Estimates, from a fitted model

For each compound: ML-estimated fundamental gap [eV]; ML-estimated formation enthalpy [eV/atom]; ML-estimated atomic volume Ω [Å³ per atom]; ML-estimated bulk modulus [GPa]; ML-estimated hardness H [HV]
CuB3S7P: 2.3 -0.46 18.5 37.3 458
KHgAs3O6: 3.0 -1.4 17.1 27.6 173
Ca0.04Li1.96O2 (P-62m, no. 189): 3.2 -1.7 8.5 67 289
BaLa2PdO5: 2.6 -3.0 15.5 121 648
Cd0.12Ga0.88Sb0.8Te0.2: 0.8 -0.26 29 54 366
SmZn9P7: 0.9 -0.51 18.6 77 474
RbB5PbO9: 3.1 -2.4 12.5 42.9 586
Be2CO4: 7.8 -2.4 9.4 96 832